Machine-learning estimates, not calculations

Q: What does ML-predicted r2SCAN+rVV10 give for Fd-3m LiGa(111) on I4/mcm Ta2Ni(110)?
A: The work of separation W_sep is 3 J/m2.

Q: What does ML-predicted r2SCAN+rVV10 give for the RuB₂(100) [Pmmn]/TiAl₃(112) [I4/mmm] interface?
A: The work of separation W_sep is 3.6 J/m2.

Q: What does ML-predicted r2SCAN+rVV10 give for Pm-3m ScPd3(111) on Pm-3m Sc3InN(111)?
A: The work of separation W_sep is 3.4 J/m2.

Task: estimate the ML-predicted r2SCAN+rVV10 result for I41/amd Mo2N(001) on I-42d MgGeAs2(001) (remark: this method failed a lab check: work of separation).
Answer: work of separation W_sep 2.4 J/m2

Q: What does ML-predicted r2SCAN+rVV10 give for P4/mbm Nb3Si2(100) on I41/a BaWO4(101) (remark: this method failed a lab check: work of separation)?
A: The work of separation W_sep is 1.3 J/m2.

Task: estimate the ML-predicted r2SCAN+rVV10 result for the NbAs(001) [I4₁md]/MgAg(111) [Pm-3m] interface.
Answer: work of separation W_sep 3 J/m2

Task: estimate the ML-predicted r2SCAN+rVV10 result for Pm-3m ZrRu(111) on R-3m Ba3P2O8(0001) (remark: this method failed a lab check: work of separation).
Answer: work of separation W_sep 0.9 J/m2

Task: estimate the ML-predicted r2SCAN+rVV10 result for the Mo₂C(010) [Pbcn]/TiH₂(101) [I4/mmm] interface.
Answer: work of separation W_sep 3.4 J/m2

Q: What does ML-predicted r2SCAN+rVV10 give for the PaAs(100) [Fm-3m]/MgO(100) [Fm-3m] interface (remark: this method failed a lab check: work of separation)?
A: The work of separation W_sep is 0.8 J/m2.

Task: estimate the ML-predicted r2SCAN+rVV10 result for the CoSn(0001) [P6/mmm]/Ti₃SiC₂(0001) [P6₃/mmc] interface.
Answer: work of separation W_sep 4.7 J/m2

Q: What does ML-predicted r2SCAN+rVV10 give for the NbGa₃(001) [I4/mmm]/Y₂C(10-14) [R-3m] interface?
A: The work of separation W_sep is 2.3 J/m2.

Q: What does ML-predicted r2SCAN+rVV10 give for the YH₂(111) [Fm-3m]/Ga₃PO₇(11-20) [R3m] interface (remark: this method failed a lab check: work of separation)?
A: The work of separation W_sep is 2.6 J/m2.

Task: estimate the ML-predicted r2SCAN+rVV10 result for Ni(001) on a HfGeO₄(112) (scheelite structure) substrate (remark: this method failed a lab check: a work of adhesion's change between two substrates).
Answer: work of separation W_sep 2.2 J/m2

Q: What does ML-predicted r2SCAN+rVV10 give for the ZnCO₃(10-14) [R-3c]/CrSBr(001) [Pmmn] interface?
A: The work of separation W_sep is 0.3 J/m2.

Q: What does ML-predicted r2SCAN+rVV10 give for the P(010) [Cmce]/SrTa₂O₆(100) [Pnma] interface?
A: The work of separation W_sep is 0.4 J/m2.

Task: estimate the ML-predicted r2SCAN+rVV10 result for the BeSe(110) [F-43m]/Zn₃Mo₂O₉(001) [P2₁/m] interface.
Answer: work of separation W_sep 0.7 J/m2

Task: estimate the ML-predicted r2SCAN+rVV10 result for the Te₂SO₇(010) [Pmn2₁]/KGa₃(112) [I-4m2] interface.
Answer: work of separation W_sep 0.6 J/m2

Q: What does ML-predicted r2SCAN+rVV10 give for the Ti₂GaN(0001) [P6₃/mmc]/RuAl₂(001) [Fddd] interface (remark: this method failed a lab check: work of separation)?
A: The work of separation W_sep is 4.4 J/m2.

Q: What does ML-predicted r2SCAN+rVV10 give for the PdSi(011) [Pnma]/Os(0001) [P6₃/mmc] interface?
A: The work of separation W_sep is 3.7 J/m2.

Task: estimate the ML-predicted r2SCAN+rVV10 result for the HfRu(100) [Pm-3m]/Ni₃C(10-14) [R-3c] interface.
Answer: work of separation W_sep 5.3 J/m2

Task: estimate the ML-predicted r2SCAN+rVV10 result for the Ta₂AlC(0001) [P6₃/mmc]/AuBr(001) [P4₂/ncm] interface (remark: this method failed a lab check: work of separation).
Answer: work of separation W_sep 1.8 J/m2

Task: estimate the ML-predicted r2SCAN+rVV10 result for the FeNi(001) [P4/mmm]/TaO₂(101) [P4₂/mnm] interface.
Answer: work of separation W_sep 3.3 J/m2

Task: estimate the ML-predicted r2SCAN+rVV10 result for P4/nmm ZrSiSe(001) on P4/nmm PrOI(001) (remark: this method failed a lab check: work of separation).
Answer: work of separation W_sep 0.2 J/m2

Task: estimate the ML-predicted r2SCAN+rVV10 result for Al₃Sc(111) on a Si-terminated RuSi(111) (caesium chloride structure) substrate (remark: this method has passed no lab check, and failed one on pairs that react).
Answer: work of separation W_sep 2.6 J/m2